compound; symmetry; theory; result
Ca₄SGa₁₂; #229; ML-r2SCAN, quasi-harmonic to first order; αV/3 at 300 K (r2SCAN) 19.9 ×10⁻⁶ K⁻¹
YNaO2; P21/c; ML-r2SCAN, quasi-harmonic to first order; αV/3 at 300 K (r2SCAN) 12.2 ×10⁻⁶ K⁻¹
ScGa₄Co₂IrRh₂; #123; ML-r2SCAN, quasi-harmonic to first order; αV/3 at 300 K (r2SCAN) 10.3 ×10⁻⁶ K⁻¹
Al₂Cr₄Ni₃O₁₂; #5; ML-r2SCAN, quasi-harmonic to first order; αV/3 at 300 K (r2SCAN) 5.7 ×10⁻⁶ K⁻¹
BeAl₂Se₄; #227; ML-r2SCAN; orientation-averaged linear expansion coefficient α(300 K) 9.8 ×10⁻⁶ K⁻¹
Y₆Pd₁₃Al₄; #229; ML-r2SCAN, quasi-harmonic to first order; αV/3 at 300 K (r2SCAN) 11.2 ×10⁻⁶ K⁻¹
Mn₃BN₂; #194; ML-r2SCAN; orientation-averaged linear expansion coefficient α(300 K) 9.6 ×10⁻⁶ K⁻¹
MnSi; P213; ML-r2SCAN, quasi-harmonic to first order; αV/3 at 300 K (r2SCAN) 9.7 ×10⁻⁶ K⁻¹
HfNi₉Sn₂; #123; ML-r2SCAN, quasi-harmonic to first order; αV/3 at 300 K (r2SCAN) 11.2 ×10⁻⁶ K⁻¹
Fe₇Pd₃; #2; ML-r2SCAN; orientation-averaged linear expansion coefficient α(300 K) 12.4 ×10⁻⁶ K⁻¹
As₄P₇; #15; ML-r2SCAN; orientation-averaged linear expansion coefficient α(300 K) 11.4 ×10⁻⁶ K⁻¹
Au₃La; #38; ML-r2SCAN; orientation-averaged linear expansion coefficient α(300 K) 16.7 ×10⁻⁶ K⁻¹
NbRh2; Cmmm; ML-r2SCAN, quasi-harmonic to first order; αV/3 at 300 K (r2SCAN) 7.9 ×10⁻⁶ K⁻¹
Na₆YTaSb₂S₁₁; #81; ML-r2SCAN, quasi-harmonic to first order; αV/3 at 300 K (r2SCAN) 24.4 ×10⁻⁶ K⁻¹
Pu5Nb5In2Ga5C3; R3m; ML-r2SCAN, quasi-harmonic to first order; αV/3 at 300 K (r2SCAN) 9.2 ×10⁻⁶ K⁻¹
Nb₃C; #59; ML-r2SCAN, quasi-harmonic to first order; αV/3 at 300 K (r2SCAN) 5.0 ×10⁻⁶ K⁻¹
K₂RaNb₂O₇; #139; ML-r2SCAN, quasi-harmonic to first order; αV/3 at 300 K (r2SCAN) 14.6 ×10⁻⁶ K⁻¹
CsYCr₂O₈; #176; ML-r2SCAN, quasi-harmonic to first order; αV/3 at 300 K (r2SCAN) 14.4 ×10⁻⁶ K⁻¹
MgTi₂N₂; #129; ML-r2SCAN, quasi-harmonic to first order; αV/3 at 300 K (r2SCAN) 8.1 ×10⁻⁶ K⁻¹
C₄H₄O₂; #2; ML-r2SCAN, quasi-harmonic to first order; αV/3 at 300 K (r2SCAN) 23.6 ×10⁻⁶ K⁻¹
Fe15PtGe4; P4/mmm; ML-r2SCAN, quasi-harmonic to first order; αV/3 at 300 K (r2SCAN) 12.7 ×10⁻⁶ K⁻¹
YScPTe; #160; ML-r2SCAN+rVV10; orientation-averaged linear expansion coefficient α(300 K) 10.5 ×10⁻⁶ K⁻¹
CdGa₆; #63; ML-r2SCAN; orientation-averaged linear expansion coefficient α(300 K) 22.1 ×10⁻⁶ K⁻¹
RbSr₄BeB₅O₁₃; #115; ML-r2SCAN, quasi-harmonic to first order; αV/3 at 300 K (r2SCAN) 11.0 ×10⁻⁶ K⁻¹